Estimates for ideal, clean interfaces

According to surrogate r2SCAN+rVV10, a film of trigonal Sb2Te(0001) on hexagonal TaSi2(0001) has an ideal work of separation (W_sep) of 1.12 J m⁻².
According to surrogate r2SCAN+rVV10, a film of cubic PtAl(100) on cubic SrTiO3(100) (remark: this method failed a lab check: work of separation) has an ideal work of separation (W_sep) of 1.31 J m⁻².
According to surrogate r2SCAN+rVV10, a film of 413 MAX phase AlTi4N3(0001) on cubic Rb2PtCl6(111) (remark: this method failed a lab check: work of separation) has an ideal work of separation (W_sep) of 1.89 J m⁻².
According to surrogate r2SCAN+rVV10, a film of orthorhombic Ni2Si(001) on fcc Cu(111) has an ideal work of separation (W_sep) of 3.25 J m⁻².